{"formula": "amorphous Ge24Ga12Se64", "xc": "ML-r²SCAN+D3", "remark": "a learned potential made the glass", "estimated band gap (tail states excluded) [eV]": 1.64}
{"formula": "A15 wolfram", "case": "dilute Zn solute", "xc": "ML-DFT-r2SCAN", "solution energy E_sol (elemental solute reference) [eV]": 0.99}
{"formula": "Ta10C9", "sg": "R-3m", "xc": "ML-DFT-r2SCAN", "shear modulus G [GPa]": 210}
{"formula": "non-crystalline Si-Al-O-N (cation ratio Si:Al = 50:50, N/(N+O) = 0.21)", "xc": "ML-DFT-r2SCAN", "remark": "a learned potential made the glass", "estimated band gap including tail states [eV]": 3.66}
{"formula": "amorphous Na55La45 oxide", "xc": "ML-DFT-r2SCAN", "remark": "a learned potential made the glass", "zero-frequency dielectric constant": 16.7}
{"formula": "Mg2NF8", "sg": "Pc", "xc": "ML-r²SCAN+U+rVV10", "estimated E_gap [eV]": 1.58}
{"formula": "Cd2ScAlTe5", "sg": "Cmc2_1", "case": "V_Cd defect, defect formation energy minimized over growth conditions", "xc": "ML-r²SCAN+rVV10 with HSE06 band edges", "remark": "further charges may be stable", "ΔHf (EF = E_VBM + Eg/2) [eV]": 0.42}
{"formula": "Al3Sb2Te", "sg": "Immm", "xc": "ML-r²SCAN+rVV10", "formation energy [eV per atom]": -0.17}